Estimates, from a fitted model

# ML-estimated Debye temperature [kelvin]; ML-estimated atomic volume Ω [Å³]; ML-estimated room-temperature thermal conductivity [W/(m K)]
Ba$_{0.42}$Pd$_{4}$Sb$_{5.9}$Si$_{6.1}$ | 270, 21.4, 7.2
Y$_{0.34}$Gd$_{0.66}$ | 190, 32.6, 7.5
FeH$_{4}$CPS$_{4}$ [#14] | 280, 15.49, 1.90
Zr0.02Ta0.98 | 260, 18.16, 48.8
yttrium(III) selenide | 250, 27.8, 2.59
Li$_{0.285}$Cu$_{0.015}$NbS$_{2}$ | 320, 18.49, 2.25
Rb$_{4}$Hf$_{3}$Se$_{14}$ | 170, 29.7, 0.88
LuPdAl [#62] | 240, 18.95, 23.2
Ni$_{7}$Hf$_{3}$ [#194] | 340, 13.54, 10.1
Na3Zn2SbO6 | 480, 11.17, 2.68
Dy$_{3}$MoO$_{7}$ | 420, 13.11, 1.62
HfMoTa$_{2}$ | 250, 18.41, 26.9
YRhSi$_{3}$ [#107] | 400, 16.75, 20.7
HfNbTiVTb | 200, 20.4, 11.5
DyZnO$_{3}$ | 410, 12.35, 4.18
Ca$_{3}$Si$_{4}$B$_{4}$ | 570, 15.82, 22.2
Ba3ZnPtO6 | 320, 15.50, 1.26
Mn$_{3}$GaO [#221] | 390, 12.56, 6.5
SrCu$_{2}$SnSe$_{2}$S$_{2}$ | 240, 23.5, 0.86
Ba$_{0.2}$K$_{0.8}$PO$_{3}$ | 360, 15.61, 1.27
SrCd$_{2}$Ga$_{2}$ [#139] | 240, 23.5, 40.5
Na$_{2}$YBi$_{2}$Se$_{2}$O$_{4}$ | 240, 18.55, 1.30
Au0.2Pd0.8Te2 | 200, 24.5, 13.0
YbGaAg$_{2}$Se$_{4}$ | 170, 24.2, 0.63